At the ML-r2SCAN level, trigonal Hf₄BeFeB₄ (P3m1) shows a room-temperature resistivity of 34.0 uOhm cm.
At the ML-DD-RSH-CAM level, Ta on Ti's site in Bi2Ti2O7 (C2/m) (remark: further charges may be stable) shows a (1+/0) donor level above the valence band of 3.99 eV.
According to ML-r2SCAN, the a-Al₂O₃–Mo₃Mg interface (remark: a learned potential made the glass) has an unrelaxed work of separation of 1.86 J/m2.
According to ML-HSE06, V on Co's site in BaCo2O4 (R3) (remark: further charges may be stable) has a (1+/0) donor level above the valence band of 2.04 eV.